Task: estimate the ML-r2SCAN shifted to the HSE06 gap result for BaH2PoO2F4 (P21/m, monoclinic).
Answer: refractive index at 589 nm for light polarized along c 1.74

Task: estimate the ML-r2SCAN shifted to the HSE06 gap result for Zr2NaN3 (Cmcm, orthorhombic).
Answer: refractive index at 589 nm for light polarized along c 2.77